Estimates, from a fitted model

Columns: ML-estimated volume per atom [Å³]; ML-estimated Debye temperature [kelvins]; ML-estimated volume modulus [GPa]; ML-estimated thermal conductivity [W/(m K)]; ML-estimated Young's modulus [GPa]
Rb4Fe3CoF15: 15.5, 308, 41.7, 1.7, 54
In2Mo4Pt: 17.0, 302, 192, 14, 199
PbBr4N4O2 [P-1]: 24, 128, 12.5, 0.9, 15.2
Ba2OF2: 20, 262, 60, 2.0, 71
K3TbAs2O8: 16.0, 341, 51, 1.9, 68
AgCa4As3O12: 13.7, 407, 92, 1.9, 91
NaAg3Se2: 22, 170, 43.2, 0.36, 35.0
ZnAs2H6O5: 11.5, 280, 22.8, 1.3, 30.5
C7N2S2F3: 14.2, 194, 8.4, 2.5, 10.9
LiCo0.44Mn1.56O4: 9.8, 527, 122, 3.4, 141
HoSeBrO3: 19.1, 230, 44.2, 1.9, 52
CdSeN6: 16.4, 219, 22.8, 2.0, 27.4
O4H6S4Tc: 13.2, 254, 15.6, 1.6, 21.9
Sr4MgPt: 39, 161, 22.7, 4.4, 25.9
KCs2AlF6: 18.0, 266, 35.0, 1.1, 46.1
BaSbH12C5S2F6: 12.4, 214, 12.2, 1.1, 15.3
DyH7C2SO8: 9.9, 333, 38.5, 1.3, 38.7
NbAu3: 16.8, 214, 176, 38, 144
P4Rh7: 13.7, 370, 212, 43, 217
LiCr2EuO8 [Pnn2]: 13.4, 348, 67, 2.7, 70
Ba3CaMnCrO8: 14.5, 384, 106, 1.7, 144
NdAl7Ir3: 16.5, 373, 144, 17, 187
Na5C6S6: 19.1, 272, 21.2, 2.5, 25.8
Sm2ZnPtO5 [P4/mbm]: 12.8, 366, 172, 2.3, 162
Eu7Pt3: 32, 145, 35.0, 1.7, 40.1
SmSi4H6O6Cl: 14.3, 316, 23.4, 2.2, 33.5
NaBaAsO4: 15.1, 344, 60, 2.1, 78
Zn2As2H7CN5O8: 10.6, 331, 29.4, 1.3, 37.9
PH10C3I: 12.4, 202, 8.0, 2.2, 10.3
C5Gd12H2O16: 13.7, 343, 127, 2.3, 135
ZnH6CI3N3: 18.4, 163, 12.5, 0.9, 15.8
VSiAu: 14.9, 316, 150, 3.8, 174